compound; space group; method; sub-bandgap reflectance
NaIO4; I41/a; ML-r2SCAN; 0.070
Cs3BaNaH6; Pm-3m; ML-HSE06; 0.075
ZnHf2O5; Cmcm; ML-HSE06; 0.091
Na3Ge4SbTe2S11; Cmm2; ML-HSE06; 0.157
Bi4Ir3RuO14; Ama2; ML-HSE06; 0.312
SnTe3O8; Ia-3; ML-HSE06; 0.113
K2As2S6; Immm; ML-r2SCAN and r2SCAN+rVV10; 0.129
Lu2PdPtO7; F222; ML-HSE06; 0.177
BaSrNb4O12; P21/c; ML-HSE06; 0.133
MgCoGeO4; P4122; ML-HSE06; 0.094
PbSr3Tc4O12; P1; ML-r2SCAN+U and PBEsol+U; 0.298
Na2ZrO3; C2/c; ML-HSE06; 0.080
Cs2O; Fm-3m; ML-r2SCAN; 0.105
Na4CdP2; R-3m; ML-HSE06; 0.148
SrMn(MoO4)2; R-3; ML-r2SCAN+U and HSE06; 0.092
Sr16La3Ga3Rh6O32; Pmn21; ML-HSE06; 0.130
BaTiS3; P21/m; ML-r2SCAN and r2SCAN+rVV10; 0.193
U3MnCoO7F5; P-3; ML-r2SCAN+U and HSE06; 0.108
ScInCrF6; C2; ML-HSE06; 0.0474
Sc6InAg2BSe13; I-4; ML-HSE06; 0.217
Cs6Mg2Ge3Se11; P42212; ML-r2SCAN and r2SCAN+rVV10; 0.119
Li2HfS3; Cmce; ML-HSE06; 0.176
VMnF5; C2/c; ML-r2SCAN+U and HSE06; 0.0436
Al8Ge3N12; C2/c; ML-HSE06; 0.124